Values estimated by a neural network for real and hypothetical materials (not calculations).

[ML-r²SCAN] Nb–Y–O glass (26 at.% Nb, 3.6 at.% Y and 70.4 at.% O) (remark: a learned potential made the glass): static dielectric constant = 22.9
[ML-r²SCAN] IrTlScO₆ [P6₃, no. 173]: effective mass of electrons = 1.59 mₑ
[ML-r²SCAN] trinickel silicide/N-terminated diamond(001) stack: interface energy per unit area = 3.50 J m⁻²
[ML-r²SCAN, from the Fermi surface] Fe6ZnInN2 [R-3m]: average plasma frequency ωp = 2.16 eV
[ML-r²SCAN] Sn₉Ga₂Nb₅Zr₂ [P1, no. 1]: intrinsic resistivity at 300 K = 67 μΩ-cm
[ML-r²SCAN] Sn₈GaAu₂ [C2/m, no. 12]: plasma frequency = 5.20 eV
[ML-HSE] CdCaO₂ [I4₁/amd, no. 141]: estimated energy band gap = 2.59 eV
[ML-r²SCAN+rVV10 with HSE06 band edges] ML antimonene in contact with Nb₂CS₂ (remark: this method failed a lab check): n-type Schottky barrier height = 1.59 eV